Rough figures, taken from calculations and perturbed at random.

For a system consisting of Hf on Si's site next to interstitial Cu in alpha-quartz SiO2 (P3221), the approximate r2SCAN pair binding energy (positive if bound) for Hf(Si)⁰ + Cuᵢ¹⁺ -> (Hf(Si)-Cuᵢ)¹⁺ is about 0.80 eV.
The value we adopt for the approximate HSE06 pair binding energy (positive if bound) for E_F = E_v + E_g/2 of the Si(B)-Hᵢ associate in c-boron arsenide is 1.07 eV.
The entry for the Vac(Zn)-Hᵢ associate in zinc oxide records the approximate HSE06 pair binding energy (positive if bound) for p-type limit, E_F = E_v as about 0.8 eV.
Modelling the Ta(Hf)-Y(Hf) associate in polar orthorhombic hafnium oxide (Pca2₁) with approximate r2SCAN, one finds that the pair binding energy (positive if bound) for Ta(Hf)¹⁺ + Y(Hf)⁰ -> (Ta(Hf)-Y(Hf))¹⁺ is 0.09 eV.
If you need the pair binding energy (positive if bound) for Sb(Sn)¹⁺ + Zn(Sn)¹⁻ -> (Sb(Sn)-Zn(Sn))⁰ for the Sb(Sn)-Zn(Sn) associate in tetragonal rutile tin dioxide, approximate r2SCAN gives about 0.60 eV.
The table lists the approximate HSE06 pair binding energy (positive if bound) for Ga(Ti)¹⁻ + Ga(Ti)¹⁻ -> (Ga(Ti)-Ga(Ti))²⁻ for Ga on Ti's site next to Ga on Ti's site in rutile TiO2 (P42/mnm) (remark: sensitive to the host's soft mode; Ga_Ti–Ga_Ti can rearrange into a lower defect) as 0.22 eV.
Density functional theory with approximate PBE0 puts the pair binding energy (positive if bound) for Sr(La)¹⁻ + Vac(O)⁰ -> (Sr(La)-Vac(O))¹⁻ for Sr on La's site next to a vacancy of O in rhombohedral LaAlO3 (R-3c) at about 0.12 eV.
